# A fitted model's guesses for real and hypothetical materials

ML-r2SCAN+rVV10 on a learned potential's paths run on tetragonal MgZnO2 (magnesium zinc oxide) (space group P-4m2, #115), Mg_i migration, ion charge: 2, path: the easiest finished: activation energy for migration = 1.04 eV
ML-HSE06 on a learned potential's paths run on rhombohedral Ba4HfO6 (barium hafnium oxide) (space group R-3c, #167), V_Ba migration, ion charge: 2, path: the easiest finished: activation energy for migration = 1.49 eV
ML-HSE06 on a learned potential's paths run on orthorhombic calcium metaniobate (space group Pbam, #55), V_Ca migration, ion charge: 2, path: the easiest finished: activation energy for migration = 2.34 eV
ML-r2SCAN+rVV10 on a learned potential's paths run on cubic Tl8As7P (space group F-43m, #216), Tl_i migration, ion charge: 3, path: the easiest finished: activation energy for migration = 0.44 eV
ML-r2SCAN on a learned potential's paths run on MnGa3 (space group Pm-3m), Ga migration by the interstitial mechanism, path: the easiest finished: activation energy for migration = 0.24 eV
ML-r2SCAN+rVV10 on a learned potential's paths run on BaCu4S3 (space group Pnma), Ba migration by the vacancy mechanism, charge: 3, path: the easiest finished: activation energy for migration = 1.25 eV
ML-r2SCAN on a learned potential's paths run on cubic FeCoGe2 (iron cobalt germanide) (space group Pm-3m, #221), V_Fe migration, path: the easiest finished: activation energy for migration = 1.25 eV
ML-HSE06 on a learned potential's paths run on YbSiN2 (space group I-42d), Si migration by the interstitial mechanism, charge: 2, path: the easiest finished: activation energy for migration = 1.20 eV